{"compound": "P-6m2 MoP (10-11) on top of F-43m ZnSe (110)", "method": "ML-r2SCAN+rVV10", "remark": "this method failed a lab check", "work of separation [J/m²]": 1.43}
{"compound": "R-3m Bi (0001) on top of P4/nbm BaAl2Te4 (100), fit 2", "method": "ML-r2SCAN+rVV10", "remark": "this method failed a lab check", "work of separation [J/m²]": 0.21}